Within ML-r2SCAN, In4GaTa3O12 (2-1-16) (R-3) is found to have a surface energy of 0.55 J/m².

Within ML-r2SCAN, the (110) surface of Cu4BiAl5 (P4/m) is found to have a surface energy of 0.70 J/m².